La₄CoInTe [Cmcm, orthorhombic] / ML-DFT (r2SCAN) / spectral width of the hyperbolic regime 0.000 eV
SrYAgTe2S [Cmcm], at 300 K / ML-DFT (r2SCAN) / phonon frequency below which 50% of the heat is carried 35.3 1/cm
YNi₃Zn₂ [P2₁/m, monoclinic] / ML-DFT (r2SCAN) / charge-current spin polarization Pj 11 %
Hf₄Sn₆Se₅O₂₅ [P3, trigonal] / ML-hybrid DFT (HSE06) / predicted Eg (direct) 3.67 eV
AgHgF₆ [P1̄, triclinic] / ML-r²SCAN shifted to the HSE06 gap / predicted absorption threshold measured from the band-gap energy 0.119 eV
YGa₃P₄ [I4̄2m, tetragonal] / ML-DFT (r2SCAN) / max. shear d coefficient 13.9 pC/N
Ir(111) on V-ended V3Si(111) (A15 structure) / ML-r²SCAN+rVV10 / interlayer distance at the interface 1.70 angstrom
Hf(AlH₄)₄ [P4̄3m, cubic] / ML-r²SCAN+rVV10 shifted to the HSE06 gap / direct optical absorption onset E_onset at 1 μm⁻¹ 5.52 eV